Machine-learning estimates for real and hypothetical materials.

When Pb3Se2I2 [C2/m] is calculated with ML-r2SCAN+rVV10, the mean electron effective mass is 0.31 m_e. We ran ML-r2SCAN+rVV10 on NaGe2Br5 [C2] and found that its mean electron effective mass is 0.47 m_e. When NdSeO4Br [P-1] is calculated with ML-r²SCAN, the mean electron effective mass is 1.11 m_e. We ran ML-r2SCAN+rVV10 on CsGe2SiP3 [C2/m] and found that its mean electron effective mass is 0.57 m_e. When GaTlTeO6 [P-31c] is calculated with ML-r²SCAN, the mean electron effective mass is 0.203 m_e. We ran ML-r²SCAN on TiInMnSe3 [P21/m] and found that its mean electron effective mass is 1.93 m_e. When DyWN3 [Pm] is calculated with ML-r²SCAN, the mean electron effective mass is 0.65 m_e. When VTaO4 [I41/a] is calculated with ML-r2SCAN+U, the mean electron effective mass is 2.71 m_e. We ran ML-r²SCAN on La2Y2Ta6SeO20 [R3m] and found that its mean electron effective mass is 1.79 m_e. When KLaPuBr3Cl3 [P21] is calculated with ML-r2SCAN+U, the mean electron effective mass is 11.6 m_e. We ran ML-r²SCAN on Ba3Ge4O6 [P-421m] and found that its mean electron effective mass is 0.78 m_e. When Cu3CrMnF16 [R3c] is calculated with ML-r2SCAN+U, the mean electron effective mass is 5.1 m_e. When Co2Si3Ge4Se12 [P-3m1] is calculated with ML-r2SCAN+rVV10, the mean electron effective mass is 0.76 m_e. When Gd4Co3GaO12 [P-1] is calculated with ML-r2SCAN+U, the mean electron effective mass is 2.09 m_e. When Mg3GeI8 [R-3m] is calculated with ML-r2SCAN+rVV10, the mean electron effective mass is 0.56 m_e. We ran ML-r²SCAN on V3LuS9 [C2/c] and found that its mean electron effective mass is 2.8 m_e. When CaKRbCl4 [I4mm] is calculated with ML-r2SCAN+rVV10, the mean electron effective mass is 0.49 m_e. We ran ML-HSE06 with spin-orbit coupling where it matters, over all directions on BiMg2O6P [Cmcm] and found that its mean electron effective mass is 0.84 m_e. When Pb5H5BrSb2 [P21/c] is calculated with ML-r2SCAN+rVV10, the mean electron effective mass is 0.267 m_e. When ClN2F [C2221] is calculated with ML-r²SCAN, the mean electron effective mass is 3.1 m_e. We ran ML-r2SCAN+rVV10 on GaLaSr2S5 [Cmc21] and found that its mean electron effective mass is 0.43 m_e. When Ni3Ga2In6S15 [Imma] is calculated with ML-r²SCAN, the mean electron effective mass is 0.61 m_e. We ran ML-r2SCAN+rVV10 on RbCa2Cl5 [Immm] and found that its mean electron effective mass is 0.84 m_e. We ran ML-r²SCAN on Bi2Rh2TiZr [Pm] and found that its mean electron effective mass is 1.12 m_e. When Ni3TaMg2Sb3 [Cc] is calculated with ML-r²SCAN, the mean electron effective mass is 0.95 m_e. When ZnAsPPbO5 [P3] is calculated with ML-r²SCAN, the mean electron effective mass is 0.90 m_e. We ran ML-r²SCAN on Na2HF [R-3m] and found that its mean electron effective mass is 0.61 m_e. When ZnInAlTeSe3 [P1] is calculated with ML-r2SCAN+rVV10, the mean electron effective mass is 0.206 m_e. When Sn2Mg2As3P [C2] is calculated with ML-r²SCAN, the mean electron effective mass is 0.110 m_e. When FrAgPuO3 [Cmcm] is calculated with ML-r2SCAN+rVV10, the mean electron effective mass is 7.9 m_e. When Co9Cu3O16 [Cm] is calculated with ML-r2SCAN+U, the mean electron effective mass is 8.6 m_e. We ran ML-r²SCAN on InBaGe4N7 [P63mc] and found that its mean electron effective mass is 0.214 m_e.